# Machine-learning estimates (not simulated directly)

Within ML-DFT (r2SCAN), BaMoFe$_2$(331) [#225] is found to have a surface formation energy of 0.5 J m-2. Ca$_3$Sb$_2$O$_7$(001) [#36] was studied in ML-DFT (r2SCAN), where its surface formation energy equals 0.6 J m-2. Within ML-DFT (r2SCAN), SrCaTaN$_3$(010) [#36] is found to have a surface formation energy of 1.1 J m-2. Within ML-r2SCAN+rVV10, the (010) surface of NaAgGeS3 [Cc] is found to have a surface formation energy of 0.5 J m-2. Mg$_4$Sc$_4$Cu$_2$Si$_3$(001) [#71] was studied in ML-r2SCAN+rVV10, where its surface formation energy equals 0.9 J m-2. Within ML-DFT (r2SCAN), AgSH(111) [#11] is found to have a surface formation energy of 0.2 J m-2. Ir$_2$Al$_5$(10-12) [#194] was studied in ML-DFT (r2SCAN), where its surface formation energy equals 1.7 J m-2. Within ML-r2SCAN+rVV10, the (011) surface of K3Cr2P3S12 [P21/c] is found to have a surface formation energy of 0.3 J m-2. RhTaSe$_4$(001) [#10] was studied in ML-optB86b-vdW, where its surface formation energy equals 0.1 J m-2. Al$_5$Fe$_2$Ru$_8$Ca$_2$Ge$_3$(01-12) [#166] was studied in ML-r2SCAN+rVV10, where its surface formation energy equals 2.0 J m-2. Sc$_2$Al$_9$P$_2$Ir$_2$Rh$_5$(312) [#15] was studied in ML-DFT (r2SCAN), where its surface formation energy equals 1.7 J m-2. MnNi$_9$In$_2$(001) [#123] was studied in ML-DFT (r2SCAN), where its surface formation energy equals 1.7 J m-2.